Machine-learning estimates, not calculations

When Te on Si's site next to interstitial vanadium (V, which isn't a vacancy) in 3C-SiC [F-43m] is calculated with ML-predicted DFT-HSE06, the complex binding energy for Fermi energy at mid-gap (positive means attraction) is -0.72 eV.